Estimated by a model fitted to DFT

ML-r2SCAN+rVV10 predicts that the WC(10$\bar{1}$0) [P$\bar{6}$m2]/PtGeSe(010) [Pca2$_{1}$] interface (remark: this method failed a lab check: work of separation) has a work of separation of 1.25 J/m².
ML-r2SCAN+rVV10 predicts that the ZrGe(001) [Pnma]/Ag$_{2}$BaSnS$_{4}$(010) [I222] interface (remark: this method failed a lab check: work of separation) has a work of separation of 1.21 J/m².
ML-r2SCAN+rVV10 gives the LaH$_{2}$(111) [Fm$\bar{3}$m]/LaNi$_{2}$(111) [Fd$\bar{3}$m] interface a work of separation of 1.4 J/m².
ML-r2SCAN+rVV10 gives I4/mmm WSi2(001) on P63/mmc V2AlC(0001) a work of separation of 4.86 J/m².
ML-r2SCAN+rVV10 predicts that the TiSb$_{2}$(112) [I4/mcm]/CaGa$_{4}$O$_{7}$(100) [C2/c] interface (remark: this method failed a lab check: work of separation) has a work of separation of 1.61 J/m².
ML-r2SCAN+rVV10 predicts that the SrGa$_{4}$(103) [I4/mmm]/BeO(10$\bar{1}$0) [P6$_{3}$mc] interface (remark: this method failed a lab check: work of separation) has a work of separation of 0.65 J/m².
ML-r2SCAN+rVV10 gives the TaO$_{2}$(110) [P4$_{2}$/mnm]/TiTe$_{2}$(0001) [P$\bar{3}$m1] interface a work of separation of 0.5 J/m².
ML-r2SCAN+rVV10 gives F-43m LiZnP(110) on Fd-3m Lu2Ti2O7(110) a work of separation of 0.7 J/m².
ML-r2SCAN+rVV10 predicts that the Ir$_{2}$Si(001) [Pnma]/NiSi(011) [Pnma] interface has a work of separation of 3.46 J/m².
ML-r2SCAN+rVV10 gives P42/mnm MoO2(001) on Pm-3m Ca3BiN(100) (remark: this method failed a lab check: work of separation) a work of separation of 2.13 J/m².
ML-r2SCAN+rVV10 predicts that the Pd$_{3}$S(001) [Cmcm]/Ru(0001) [P6$_{3}$/mmc] interface has a work of separation of 3.2 J/m².
ML-r2SCAN+rVV10 gives the TiAl$_{3}$(101) [I4/mmm]/CaI$_{2}$(0001) [P$\bar{3}$m1] interface (remark: this method failed a lab check: work of separation) a work of separation of 0.32 J/m².